Task: estimate the ML-r²SCAN result for Sc4TlSe3 (space group P63/mmc).
Answer: predicted band gap 0.00 eV

Task: estimate the ML-r²SCAN result for W3V (space group Fm-3m).
Answer: predicted band gap 0.00 eV